# Machine-learning estimates for possibly hypothetical materials

[ML-r²SCAN] orthorhombic PrIrCo [Pnma, orthorhombic] (remark: 4f moments left out): net spin moment = 0.001 μB per atom
[ML-r²SCAN] cubic CuMn5S8 [F-43m, cubic]: CIELAB lightness L* = 63.5